Please note that all values here are machine-learned estimates of the indicated method's results, not actual calculations or measurements. Some random noise has been added.

For Te substituting for O neighboring Si substituting for O in C-type Y₂O₃, the ML-HSE06 hybrid DFT Eb (neutral pair from neutral constituents, positive = bound) is 0.39 eV.
With ML-HSE06 hybrid DFT, the binding energy of the complex for neutral pair from neutral constituents (isolated defects minus complex) for an aluminum interstitial defect adjacent to a ruthenium interstitial defect in zincblende boron arsenide is about 1.3 eV.
The association energy for neutral pair from neutral constituents (positive if bound) for a vacancy of Te next to Bi on Zn's site in ZnTe (F-43m), according to ML-HSE06 hybrid DFT, is 2.3 eV.
The ML-HSE06 hybrid DFT data give the Eb (neutral pair from neutral constituents, positive = bound) for Cl on N's site next to interstitial Cr in h-BN (P63/mmc) as 2.6 eV.
For a system consisting of a Hf–Bi defect pair (Hfᵢ–Bi_{O}) in Hf1 O4 Si1 (I4₁/amd), the ML-HSE06 hybrid DFT binding energy (positive if they attract) (between neutral defects) is 4.74 eV.
For the complex formed by a boron dopant on an indium site and a copper interstitial (B_In–Cu_i) in zinc-blende indium(III) phosphide, the association energy (> 0 is attractive) for neutral pair from neutral constituents expected from ML-HSE06 hybrid DFT is 0.1 eV.
We report the ML-HSE06 hybrid DFT binding energy (neutral pair from neutral constituents, isolated defects minus complex) for a Mo–C defect pair (Mo$_\text{Si}$–C$_\text{i}$) in 4H-carborundum (No. 186) as 2.1 eV.
For the binding energy Eb (positive = bound) for neutral pair from neutral constituents of an Y atom occupying a Si lattice site complexed with the F interstitial in 3C-carborundum (F-43m), ML-HSE06 hybrid DFT yields 1.2 eV.
The entry for a defect pair of silver in an interstitial position and sodium in an interstitial position in zinc-blende silicon carbide records the ML-HSE06 hybrid DFT binding energy (positive if they attract) (between neutral defects) as about 2.7 eV.
The short answer is that the ML-HSE06 hybrid DFT binding energy (positive if they attract) (between neutral defects) for the bismuth-manganese pair (Bi(As)–Mn(i)) in aluminum arsenide (AlAs) is 0.7 eV.
Within the ML-HSE06 hybrid DFT approximation, the pair binding energy (positive = bound) for neutral defects for Mg on W's site next to interstitial W in 2H-WSe2 (P63/mmc) takes the value about 4.20 eV.
